Machine-learning estimates, not calculations

interface between Mo(110) and PtSi(011); ML-predicted r2SCAN+rVV10 (remark: this method has passed no lab check, and failed one on pairs that react); ideal work of separation: 3.83 J/m^2
interface between Pd(111) and AlN(101̄0); ML-predicted r2SCAN+rVV10 (remark: this method failed its lab check); ideal work of separation: 2.7 J/m^2
WN(101̄0)/Y₂BiO₂(101); ML-predicted r2SCAN+rVV10; ideal work of separation: 1.31 J/m^2
Ta₂C(0001)/AuSn₄(010); ML-predicted r2SCAN+rVV10; ideal work of separation: 3.15 J/m^2